Estimated by a model fitted to DFT

* film of tetragonal TmOI(001) on tetragonal HgI₂(001): ML-predicted r2SCAN+rVV10 W_sep 0.18 J m⁻²
* F-43m BAs(110) on Fddd Ag2SeO4(011): ML-predicted r2SCAN+rVV10 W_sep 1.12 J m⁻²
* film of orthorhombic Sr₃P₄(010) on cubic Si(110): ML-predicted r2SCAN+rVV10 W_sep 1.34 J m⁻²
* film of cubic Cu(100) on hexagonal Cd(101̄0): ML-predicted r2SCAN+rVV10 W_sep 2.29 J m⁻²